Surrogate-model predictions

baddeleyite-type HfO2, Si at the O position paired with an O self-interstitial (Si_O–O_i) by ML-HSE06 -> complex binding energy for Fermi level at the host's own trapped hole's level (isolated defects minus complex) 0.53 eV